Values estimated by a neural network for materials that may not exist.

| Formula | Symmetry | Theory | Result |
|---|---|---|---|
| tetragonal Ag<sub>5</sub>Au<sub>4</sub>Ba<sub>4</sub>Sn<sub>2</sub>Sr<sub>4</sub> | P-4m2, #115 | ML-r2SCAN | R at λ = 450 nm 39.7 % |
| cubic Ca<sub>2</sub>Ir<sub>2</sub>S<sub>7</sub> | Fd-3m, #227 | ML-r2SCAN | R at λ = 550 nm 21.1 % |
| orthorhombic RhSiZr<sub>2</sub> | Amm2, #38 | ML-r2SCAN | ε″ (interband, 1 eV) 37.5 |
| orthorhombic BaKMnO<sub>4</sub> | Pnma, #62 | ML-r2SCAN+U shifted to the HSE06 gap | long-wavelength Δn 0.0153 |